Estimates for ideal, clean interfaces

- Ti5Si3 (10-10) on top of NiSi (111): ML-estimated r²SCAN+rVV10 separation work 4.38 J m⁻²
- Pb (111) on top of ZnV2O6 (10-1): ML-estimated r²SCAN+rVV10 (remark: this method failed a lab check: work of separation) separation work 0.54 J m⁻²
- Zr5Si3 (0001) on top of hexagonal YSi2 (11-20): ML-estimated r²SCAN+rVV10 separation work 2.84 J m⁻²
- HfW2 (110) on top of Co2MnSn (110): ML-estimated r²SCAN+rVV10 separation work 4.37 J m⁻²
- rhombohedral Ga2O3 (10-11) on top of AgInO2 (11-20): ML-estimated r²SCAN+rVV10 separation work 1.3 J m⁻²
- CoGa (110) on top of MgAl2O4 (110): ML-estimated r²SCAN+rVV10 (remark: this method failed a lab check: work of separation) separation work 1.06 J m⁻²
- P63/mcm Hf5Ge3(10-11) on Pm-3m BaSnO3(110): ML-estimated r²SCAN+rVV10 (remark: this method failed a lab check: work of separation) separation work 3.31 J m⁻²
- I-42m Cu2ZnGeS4(001) on I-42m Cu2WS4(001): ML-estimated r²SCAN+rVV10 separation work 0.6 J m⁻²
- TiSe2 (0001) on top of IrO2 (100): ML-estimated r²SCAN+rVV10 separation work 0.47 J m⁻²
- Pt2Si (100) on top of Tb2O2Te (103): ML-estimated r²SCAN+rVV10 (remark: this method failed a lab check: work of separation) separation work 1.42 J m⁻²
- Zr (0001) on top of BeO (11-20): ML-estimated r²SCAN+rVV10 (remark: this method failed a lab check: work of separation) separation work 1.21 J m⁻²
- Fm-3m TbAs(100) on I4/mcm Ba3TiS5(001): ML-estimated r²SCAN+rVV10 (remark: this method failed a lab check: work of separation) separation work 0.7 J m⁻²
- FePd (001) on top of MgTe (10-10): ML-estimated r²SCAN+rVV10 (remark: this method failed a lab check: work of separation) separation work 1.23 J m⁻²
- BiTaO4 (010) on top of MgAl2C2 (0001): ML-estimated r²SCAN+rVV10 separation work 1.07 J m⁻²
- Pt2Si (101) on top of CoSn2 (110): ML-estimated r²SCAN+rVV10 separation work 2.09 J m⁻²
- Nb (100) on top of SrPd5 (10-10): ML-estimated r²SCAN+rVV10 separation work 5.03 J m⁻²
- CaZrO3 (010) on top of Sb2S3 (100): ML-estimated r²SCAN+rVV10 separation work 0.56 J m⁻²
- Bi (0001) on top of BaI2 (001): ML-estimated r²SCAN+rVV10 (remark: this method failed a lab check: work of separation) separation work 0.25 J m⁻²
- P63/mmc Ti(10-11) on P42/mnm TiO2(101): ML-estimated r²SCAN+rVV10 (remark: this method failed a lab check: work of separation) separation work 3.6 J m⁻²
- TaSi2 (0001) on top of Y2C (0001): ML-estimated r²SCAN+rVV10 separation work 3.03 J m⁻²
- YB6 (110) on top of TaS2 (0001): ML-estimated r²SCAN+rVV10 separation work 1.58 J m⁻²
- Tl (0001) on top of Zr-terminated orthorhombic perovskite-type SrZrO3 (101): ML-estimated r²SCAN+rVV10 (remark: this method failed a lab check: a work of adhesion's change between two substrates) ideal work of separation (W_sep) 0.62 J m⁻²
- R32 Ni3Se2(10-11) on R-3m B13C2(01-15): ML-estimated r²SCAN+rVV10 separation work 2.05 J m⁻²
- Fd-3m ZnCr2O4(110) on P21/m TiS3(001): ML-estimated r²SCAN+rVV10 separation work 0.42 J m⁻²
- SrF2 (110) on top of Cs2TeCl6 (110): ML-estimated r²SCAN+rVV10 separation work 0.19 J m⁻²
- Pnnm Bi2O2S(021) on R-3m KLaTe2(0001): ML-estimated r²SCAN+rVV10 separation work 0.36 J m⁻²
- BaPd (010) on top of Cu3NbS4 (110): ML-estimated r²SCAN+rVV10 (remark: this method failed a lab check: work of separation) separation work 1.34 J m⁻²
- CuAl2 (211) on top of TiAl (001): ML-estimated r²SCAN+rVV10 separation work 4.29 J m⁻²
- HfSiS (001) on top of CdF2 (110): ML-estimated r²SCAN+rVV10 (remark: this method failed a lab check: work of separation) separation work 0.78 J m⁻²
- Im-3m W(110) on I4/mmm Ba4As2O(001): ML-estimated r²SCAN+rVV10 (remark: this method failed a lab check: work of separation) separation work 1.48 J m⁻²
- CuTe (001) on top of Al2Ge2O7 (11-1): ML-estimated r²SCAN+rVV10 (remark: this method failed a lab check: work of separation) separation work 0.37 J m⁻²
- TaN (11-20) (P-62m) on top of Al4CO4 (010): ML-estimated r²SCAN+rVV10 (remark: this method failed a lab check: work of separation) separation work 1.31 J m⁻²